Estimates, from a fitted model

ML-estimated thermal conductivity [W/(m K)]:
AlGeTe3 | 1.05
Ba2Cd2P3 | 1.60
Fe3GaBiO6 | 2.35
Sn0.99Bi0.01O2 | 79
TlY0.98Er0.02F4 | 1.34
Yb0.02MgSn0.05Ge0.95N2O0.03 | 16.9
Li15Sn0.2Si3.8 | 1.80
Si0.1Ge0.9O2 | 8.0
Si0.76Ge0.24 [Fd-3m] | 63
NbH5 | 16.0
BiCoSc | 3.54
Hf3Co3Sb4 [I-43d] | 4.47
Zr0.84Ti0.16CoSb | 11.4
AlWCo2 | 24.6
Rb4Ti4PtO12 | 1.95
Sm3Fe5O12 | 4.81
HoAgTe2 | 0.92
Li2PCl5 | 1.13
ZnAlO2 | 12.0
CsHSe | 1.01
AgBiO2 | 1.75
CuCo0.4Sn1.6S4 | 1.07
Yb3Rh5O12 | 6.0
Mn0.97Fe0.02Mg0.0013Pt0.0037CO3 | 4.55